compound, space group, case, method, remark, result
Zr2Ni deposited on ZnO(0001), -, -, ML-r2SCAN with HSE06 band edges, this method failed a lab check, Ec − EF at the interface -0.3 eV
PdAg2Zn6(21-30) slab, P-62m, -, ML-r2SCAN meta-GGA, -, E_surf 1.0 J/m²
GeTeCl2, Pnna, -, ML-r2SCAN+rVV10, -, hole mass 1.6 m0
CaMg2Cu(001) slab, P4/nmm, -, ML-DFT (PBEsol), -, work function 3.0 eV
"amorphous ZrO2 with a crystalline CoZrN2 metal gate, with 2 interfacial O atoms per nm²", -, -, ML-r2SCAN meta-GGA, a learned potential made the glass, unrelaxed work of separation 3.9 J/m²
Lu4Hf3S12, C2/m, -, ML-r2SCAN+D4, -, shear modulus of elasticity 25 GPa
Ca2Ru3O8(001) slab, C2/m, -, ML-RPBE, -, DFT-RPBE CO adsorption energy -1.0 eV
Cs2CuSbSe4(111) slab, Fddd, from the bulk band edges, ML-r2SCAN meta-GGA, -, IP 4.1 eV
MnCo2Bi3(001) slab, Cmmm, -, "ML-BEEF-vdW, on RPBE's structures", -, H adsorption energy (BEEF-vdW) -0.4 eV
InAs0.75P0.25/In0.1875Ga0.8125As0.8125P0.1875 on GaAs(001), -, -, ML-HSE06+SOC, this method failed a lab check, band offset VBM(InAs0.75P0.25) − VBM(In0.1875Ga0.8125As0.8125P0.1875) 0.3 eV
ordered inverse spinel Mg2TiO4, -, F incorporated on the O sublattice, ML-r2SCAN with HSE06 band edges, further charges may be stable, charge-state transition level (+1/0) referenced to the VBM 4.1 eV
Ba6Ru2NH12F, P4/mnc, (101) surface, ML-DFT (PBEsol), -, E_surf 0.5 J/m²